According to ML-r²SCAN, CaPtO3 (Pnma) has a m_h* of 2.3 m_e. According to ML-r2SCAN+rVV10, a Pd(111) contact to single-layer GaSe has an unrelaxed work of separation W_sep of 1.1 J/m2. According to ML-r2SCAN with hybrid band edges, amorphous Hf0.6Tm0.4O1.8 on Ga2AsSb (remark: a learned potential made the glass; this method failed a lab check; 4f levels left out) has a CBO (insulator relative to the semiconductor) of 2.6 eV. According to ML-r2SCAN+rVV10 with HSE06 band edges, Fm-3m La(110) on P63mc CdS(11-20) (remark: this method failed a lab check) has a Schottky barrier Φ_n of -0.1 eV. At the ML-r2SCAN with HSE06 band edges level, 3C-SiC(110) with a MgGa2 overlayer (remark: this method failed a lab check) shows a Schottky barrier Φ_n of 0.7 eV. At the ML-r²SCAN level, Sc2Ta6Al3Ag4 (P-3) shows an estimated band-gap energy of 0.0 eV. At the ML-r2SCAN+rVV10 level, melt-quenched amorphous Mn0.48B0.52 (density 2.267 g/cm³) (remark: a learned potential made the glass) shows a ΔE_form of 0.1 eV atom⁻¹. At the ML-r²SCAN level, the a-HfO2–crystalline Re interface, with 4.5 O/nm² at the interface (remark: a learned potential made the glass) shows an unrelaxed work of separation of 2.0 J/m2. According to ML-r2SCAN+rVV10, Er(10-11)/NdGa2(10-11) (remark: this method failed a lab check) has a work of separation W_sep of 2.4 J/m2. According to ML-LDA, orthorhombic Au2CSb (Fmm2, No. 42) has a shear elastic modulus of 24 GPa. According to ML-r2SCAN+rVV10, HoAs(100)/Cu2ZnSiS4(110) (remark: this method failed a lab check) has a work of separation W_sep of 0.6 J/m2. At the ML-r²SCAN level, rhombohedral Ce3Hf8VO24 (R-3m, No. 166) shows a shear elastic modulus of 99 GPa. At the ML-r2SCAN+rVV10 level, melt-quenched amorphous Zn0.32Si0.29Sn0.22Te0.17O1.68 (remark: a learned potential made the glass) shows a density (d) of 4.8 g/cm3. At the ML-r2SCAN+rVV10 with HSE06 band edges level, a film of TiSi2(010) (Cmcm) on Al2AsP(100) (P-4m2) [zincblende (110)] (remark: this method failed a lab check) shows a Schottky barrier Φ_n of 0.8 eV. At the ML-r²SCAN level, tetragonal Co8Pd (I4/mmm, No. 139) shows a B_0 of 208 GPa. According to ML-r2SCAN+rVV10, SrAg5(0001)/Cr(100) (remark: this method failed a lab check) has a work of separation W_sep of 2.1 J/m2. According to ML-r²SCAN, hexagonal Ba2Mg6Sn3 (P-62m, No. 189) has a shear elastic modulus of 24 GPa. At the ML-r²SCAN level, hexagonal Ga2TiC (P63/mmc, No. 194) shows a B_0 of 130 GPa. According to ML-r2SCAN+rVV10, a (131)-oriented orthorhombic BaMgGeTe4 surface (Fdd2, No. 43) has a surface energy σ of 0.4 J/m2. According to an ML model of the study of adsorption in HSE06+D4 (starting from r2SCAN's structures), the (10-1) surface of KZn2GaSe4 (C2/m) has an E_ads(O) from HSE06+D4 of 2.0 eV. At the ML-r²SCAN level, tetragonal CoPt (P4/mmm, No. 123) (remark: without LO-TO splitting) shows an ω_max(Γ) of 220 cm-1. According to ML-r²SCAN, hexagonal Ta6Ga2Mg (P-62m, No. 189) has a plasma frequency ω_p of 3.3 eV. At the ML-r2SCAN+U level, a (01-1) slab of triclinic FeVO4 (iron orthovanadate) (P-1, No. 2) shows an ionization potential of 7.4 eV. At the ML-r2SCAN+rVV10 level, TaB2(0001)/Th3N4(0001), fit 2 (remark: this method failed a lab check) shows a work of separation W_sep of 2.8 J/m2.